Estimates, from a fitted model

Columns: ML-estimated lattice parameter [nm]; ML-estimated total thermal conductivity [W/(cm K)]
Hf2InBr5 (space group I4/mcm) 0.988, 0.009
CsScF3 (space group P63/mmc) 0.5083, 0.045
Mn3Ho3Ti2Si (space group P-62m) 0.752, 0.027
CaFe1.7Rh0.3Si2 (space group I4/mmm) 0.4356, 0.061
BaGe2Si2 (space group I4/mmm) 0.5437, 0.13
In0.624Rh0.856Pb0.208Au0.312 (space group Pm-3m) 0.4719, 0.21
Na3TmV2O8 (space group P-3m1) 0.682, 0.026
Ba0.95Ca0.05Ti0.91Sn0.09O3 (space group P4mm) 0.4020, 0.026
cubic Cu3B7ClO13 1.099, 0.11
Pd2AlLa (space group P6_3/mmc) 0.4491, 0.22
SnTiEr (space group P4/nmm) 0.4254, 0.09
RhAlCa3O6 (space group R-3c) 0.899, 0.027
AgFeNa2C6N6 (space group Fm-3m) 0.932, 0.017
Mn0.74Co0.26NiGe (space group P63/mmc) 0.4271, 0.10
Tl3Li3Ti2F12 (space group Ia-3d) 0.959, 0.009
Mn2Gd2O7 (space group Fd-3m) 0.970, 0.041
ReZn4 (space group P6_3/mmc) 0.5874, 0.15
AgCu4Na (space group F-43m) 0.719, 0.8
Pr2DyO2 (space group I4/mmm) 0.4376, 0.11
NaTbSb2 (space group P4/nmm) 0.4310, 0.13
CoTa1.77Nb0.23O6 (space group P4_2/mnm) 0.4716, 0.031
RbSr0.02BZn1.98Br2O3 (space group R32) 0.5103, 0.019
Bi2Sr3SeO9 (space group P-3c1) 0.729, 0.011
Ag9SmTe6 (space group I4/m) 1.156, 0.0027
VAgCl6 (space group P-4c2) 0.638, 0.0073
RbSbO3 (space group R-3) 0.5445, 0.039
FeSnSr (space group F-43m) 0.4943, 0.024
Y0.7La0.3 (space group P6_3/mmc) 0.4161, 0.09
NiInHo3S7 (space group P6_3) 0.961, 0.012
Cu4Al8La (space group I4/mmm) 0.909, 0.35
Mn3Ni0.65Ag0.35N0.91 (space group Pm-3m) 0.3907, 0.10
BaErO4 (space group I41/amd) 0.5094, 0.021